# Predictions of a model fitted to DFT for real and hypothetical materials (not first-principles results)

crystal	space group	method	predicted bandgap energy [eV]
MoNiIn6Ca2O16	P21212	ML-r2SCANh	2.20
NaSH	Ama2	ML-r²SCAN	3.69
CeY9H41Ru6Pt	P-1	ML-r²SCAN	0.00
C13H13F2NO5	P-1	ML-r2SCAN+rVV10	2.93
BeY2O4	P21/c	ML-r²SCAN	5.17
PdNiLaSbAs	P4/nmm	ML-r²SCAN	0.00
VU3As2Cl4	Pmc21	ML-r2SCAN+D4	0.00
Zr2Mg2O5	Pbam	ML-r2SCAN+U	0.51